Properties predicted by machine learning:

At the ML-r2SCAN level, Ca₄Y₂Co₂C₃N₂ [P2₁2₁2₁, #19] shows a rigidity modulus of 41.1 GPa.
At the ML-r2SCAN level, Y₄Ag₂InGa [R3̄m, #166] shows a rigidity modulus of 32.0 GPa.
According to ML-r2SCAN, TbCuSi [P4/nmm, #129] has a rigidity modulus of 63 GPa.
At the ML-r2SCAN+U level, YCa₂ScSe₇ [Imma, #74] shows a rigidity modulus of 28.9 GPa.
According to ML-r2SCAN, Mo2GaB2 [R-3m] has a rigidity modulus of 123 GPa.
According to ML-r2SCAN+rVV10, Y₂TcAl₃ [P6₃/mmc, #194] has a rigidity modulus of 66 GPa.
At the ML-LDA level, SrGeP₂ [I4̄2d, #122] shows a rigidity modulus of 20.8 GPa.
According to ML-r2SCAN+rVV10, Si3Te4WSe7 [C2/m] has a rigidity modulus of 9.9 GPa.
According to ML-r2SCAN, MgPd₆Ga₈ [R3̄, #148] has a rigidity modulus of 48.3 GPa.
According to ML-r2SCAN, CaNi6As2 [P4/mmm] has a rigidity modulus of 52 GPa.
According to ML-r2SCAN, Y₆MgMnGa₂Co₃ [Immm, #71] has a rigidity modulus of 36.3 GPa.
According to ML-r2SCAN, Cu₃Hg₆Os₆O₂₅ [Fd3̄m, #227] has a rigidity modulus of 80 GPa.